Estimated by a model fitted to DFT

{"compound": "β-Ga2O3", "system": "substitutional Si on the Ga site adjacent to one P atom in place of a host O atom", "method": "estimated HSE06", "remark": "shallow levels aren't counted", "position of the +7/+6 level above the VBM [eV]": 0.08}
{"compound": "ZnS", "space_group": "F-43m", "system": "interstitial vanadium diffusion, zinc-blende, q=+3", "method": "ML-r2SCAN", "migration barrier [eV]": 1.34}
{"compound": "zinc-blende SiGe", "space_group": "F-43m", "system": "nearest-neighbor pair of S substituting for Si and a B atom occupying a Si site, an ordered alloy", "method": "surrogate HSE06", "remark": "shallow levels aren't counted", "transition level for 0/-1 relative to the VBM [eV]": 0.98}
{"compound": "HfZrO4", "space_group": "Pc", "system": "Ca on Zr's site next to W on Zr's site, an ordered alloy", "method": "ML-predicted HSE06", "remark": "shallow levels aren't counted", "transition level above valence band (-1/-2) [eV]": 3.92}